Machine-learning estimates

When BaSrOS [R3m, rhombohedral] is calculated with ML-r2SCAN+rVV10 and r2SCAN, the largest thickness coupling k2 is 2.29 %.